Estimated by a model fitted to DFT

compound	theory	remark	work of separation [J/m²]
Pm-3m TiIr3(111)/Pm-3m ScPt(111) interface	ML-predicted r2SCAN+rVV10	-	3.77
Pt(001) on Ta-ended Ta2N(10−11) (ε-Fe2N structure)	ML-predicted r2SCAN+rVV10	this method has passed no lab check, and failed one on pairs that react	6.14
I-42d AgAlTe2(101)/P3221 CaIr2P2(10-10) interface	ML-predicted r2SCAN+rVV10	-	1.14
Cmcm Hf3AlN(001) on C2/m Y2Si2O7(110)	ML-predicted r2SCAN+rVV10	this method failed a lab check: work of separation	1.73